Estimated by a model fitted to DFT

With surrogate r2SCAN+rVV10, we obtain for PrMg2(100) grown on cubic La(110) a work of separation per unit area of 1.74 J m-2.
Calculations on PtCoO2(0001) grown on Mo3Ge(111) with surrogate r2SCAN+rVV10 yield a work of separation per unit area of 5.7 J m-2.
Calculations on ZrSi2(010) grown on RuAl(111) with surrogate r2SCAN+rVV10 yield a work of separation per unit area of 5.31 J m-2.
Calculations on Cmcm ScGe(001) on Pm-3m Ni3Si(100) with surrogate r2SCAN+rVV10 yield a work of separation per unit area of 3.7 J m-2.
With surrogate r2SCAN+rVV10, we obtain for CsF(100) grown on BaZnF4(010) a work of separation per unit area of 0.46 J m-2.
Calculations on IrSi(011) grown on MgSe(100) with surrogate r2SCAN+rVV10 (remark: this method failed a lab check: work of separation) yield a work of separation per unit area of 0.7 J m-2.
With surrogate r2SCAN+rVV10, we obtain for PdCoO2(01-12) grown on LaPt2(111) a work of separation per unit area of 3.08 J m-2.
With surrogate r2SCAN+rVV10, we obtain for Ibam SiS2(010) on Pnma CaTiO3(010) a work of separation per unit area of 0.39 J m-2.
Calculations on ThSe(100) grown on V8N(100) with surrogate r2SCAN+rVV10 yield a work of separation per unit area of 2.53 J m-2.
With surrogate r2SCAN+rVV10, we obtain for BAs(111)B grown on NaLuS2(0001) a work of separation per unit area of 0.5 J m-2.
With surrogate r2SCAN+rVV10, we obtain for ScAs(100) grown on cubic TaN(100) a work of separation per unit area of 1.52 J m-2.
Calculations on Rh(001) bonded to LaOBr(001) with surrogate r2SCAN+rVV10 (remark: this method failed a lab check: a work of adhesion's change between two substrates) yield an interface separation energy of 0.79 J m-2.